Calculated results with some random noise added

Q: What does approximate HSE06 give for a nearest-neighbor pair of Se replacing a Si atom and an As_Si substitution in silicon?
A: The binding energy (positive if they attract) (Fermi level at mid-gap) is 0.55 eV.

Q: What does approximate HSE06 give for H at an interstitial site immediately neighbouring C substituting for O in monoclinic HfO2?
A: The complex binding energy for total charge -3 is -0.41 eV.

Q: What does approximate HSE06 give for one Al atom in place of a host Ti atom paired with the F-on-O substitution at nearest-neighbour distance in anatase TiO2 (I41/amd)?
A: The E_B (neutral) is 3.41 eV.

Task: estimate the approximate HSE06 result for a nearest-neighbor pair of Y at an Al site and a Ti atom occupying an Al site in α-Al2O3.
Answer: binding energy evaluated at the conduction band's bottom 0.09 eV

Task: estimate the approximate HSE06 result for a nearest-neighbor pair of an Al_Sc substitution and Al on the Sc site in bixbyite Sc2O3.
Answer: binding energy (positive if they attract) (Al_Sc(-1) + Al_Sc(0) → Al_Sc–Al_Sc(-1)) -0.12 eV

Task: estimate the approximate HSE06 result for a H_i interstitial next to an O interstitial in hexagonal La2O3.
Answer: reaction energy gain for H_i(+1) + O_i(+1) → H_i–O_i(+2) -0.22 eV

Q: What does approximate HSE06 give for a nearest-neighbor pair of a Na_Mg substitution and a Na_Mg substitution in MgO (Fm-3m)?
A: The binding energy (Fermi level at mid-gap) is -0.19 eV.

Task: estimate the approximate HSE06 result for tin in place of one gallium atom paired with the gallium vacancy in InGaZnO4 (P2/m) (an ordered alloy) (remark: the host may rearrange around v_Ga(0); v_Ga can rearrange into a lower defect).
Answer: charge-neutral pair binding energy 1.94 eV

Q: What does approximate HSE06 give for a vacancy on the As site beside a Zn atom occupying a Ga site in zinc-blende GaAs (F-43m) (remark: v_As can rearrange into a lower defect)?
A: The defect-pair binding energy for Zn_Ga(-1) + v_As(+3) → Zn_Ga–v_As(+2) is 1.32 eV.

Q: What does approximate HSE06 give for a nearest-neighbor pair of a Hf_Zr substitution and C substituting for O in monoclinic ZrO2 (P21/c)?
A: The E_B (neutral) is 0.04 eV.

Task: estimate the approximate HSE06 result for F on O's site next to P on Si's site in hafnon, HfSiO4 (remark: the host may rearrange around F_O(-1); some electrons of P_Si(-3) may be the host's own).
Answer: complex binding energy for total charge -4 1.22 eV

Task: estimate the approximate HSE06 result for Cd on Ga's site next to Mn on Ga's site in α-GaN.
Answer: binding energy (positive if they attract) (Cd_Ga(-1) + Mn_Ga(0) → Cd_Ga–Mn_Ga(-1)) 0.41 eV

Q: What does approximate HSE06 give for the Si_Ga-Si_Ga complex in monoclinic Ga2O3?
A: The energy lowering upon pairing, Si_Ga(+1) + Si_Ga(+1) → Si_Ga–Si_Ga(+2) is -0.49 eV.

Task: estimate the approximate HSE06 result for a vacant Mo site beside O substituting for S in bulk 2H-MoS2.
Answer: binding energy of the neutral pair 0.05 eV

Task: estimate the approximate HSE06 result for As substituting for Si as a nearest neighbour of Al occupying one Si site in α-quartz SiO2 (P3221).
Answer: binding energy (attraction positive) for Al_Si(0) + As_Si(+1) → Al_Si–As_Si(+1) 0.5 eV

Q: What does approximate HSE06 give for substitutional O on the C sublattice paired with Si in place of one C atom in 4H-SiC?
A: The fixed-charge binding energy for O_C(0) + Si_C(0) → O_C–Si_C(0) is 1.5 eV.

Task: estimate the approximate HSE06 result for a nearest-neighbor pair of a H atom at an interstitial site and a Ga atom occupying a Sb site in cubic GaSb (remark: Ga_Sb(0) may not be converged).
Answer: E_B (neutral) 1.6 eV

Task: estimate the approximate HSE06 result for the nearest-neighbour pair of Ca on the Al sublattice and the Ge-on-Al substitution in wurtzite AlN.
Answer: binding energy (positive if they attract) (Ca_Al(-1) + Ge_Al(+1) → Ca_Al–Ge_Al(0)) 0.81 eV

Q: What does approximate HSE06 give for a Na atom occupying a Cd site next to a Na_Cd substitution in zinc-blende CdTe (remark: a lower state of Na_Cd–Na_Cd(0) may be missing)?
A: The Fermi-level-dependent binding energy at the valence band's top is 0.76 eV.

Q: What does approximate HSE06 give for a nearest-neighbor pair of Zn at an In site and substitutional Si on the In sublattice in bixbyite In2O3 (Ia-3)?
A: The binding energy (Fermi level at mid-gap) is 0.34 eV.